# Properties predicted by machine learning for possibly hypothetical materials (not simulated directly)

Q: What does ML-DFT (r2SCAN) give for a-Al0.48Hf0.39Y0.13O0.68N0.68 (remark: a learned potential made the glass)?
A: The static relative permittivity is 17.

Task: estimate the ML-r²SCAN+rVV10 result for Ti5Cu2Sb2Pt2O21 (P3m1) (remark: without LO-TO splitting).
Answer: highest optical phonon frequency at Γ 809 1/cm

Task: estimate the ML-DFT (r2SCAN) result for PdSb on top of Cd2SeTe (001).
Answer: specific interfacial energy 0.7 J/m2

Q: What does ML-DFT (r2SCAN) give for Y6Fe13Sn (I4/mcm)?
A: The shear modulus of elasticity is 43 GPa.